These calculated values have been blurred a little, so none is exact.

Note on diffusion of the P_As-V_As complex in gallium arsenide (charge state +1): highest transition-state energy among solute hops with approximate HSE06 is 2.7 eV.
Entry for diffusion of the Sc_Al-V_Al complex in alumina (C2/m, monoclinic, θ-phase, charge state -3): approximate r2SCAN highest transition-state energy among solute hops = about 1.7 eV.
Approximate HSE06 highest transition-state energy among solute hops for diffusion of the S_O-V_O complex in lanthanum aluminate (R-3c, rhombohedral, rhombohedral, charge state +2): 0.62 eV.
In the approximate r2SCAN description of diffusion of the Ta_Ti-V_Ti complex in titanium dioxide (P4_2/mnm, tetragonal, rutile, charge state -3), the highest transition-state energy among solute hops is 2.7 eV.
Question: For diffusion of the B_Ga-V_Ga complex in gallium antimonide (charge state -3), what is the highest transition-state energy among solute hops in approximate r2SCAN? Answer: about 2.18 eV.
Using approximate r2SCAN, we find that the highest transition-state energy among solute hops for diffusion of the S_O-V_O complex in germanium dioxide (P3_121, trigonal, α-quartz, charge state +2) is 1.8 eV.
The value we adopt for the approximate HSE06 highest transition-state energy among solute hops of Cd migration by the vacancy mechanism in BeO (P63mc, wurtzite, on Be's site, paired with a vacancy of Be, charge -2) is 0.1 eV.
As for Cd migration by the vacancy mechanism in ZnSe (F-43m, zinc-blende, on Zn's site, paired with a vacancy of Zn, charge -2), the highest transition-state energy among solute hops with approximate r2SCAN comes out at about 0.9 eV.
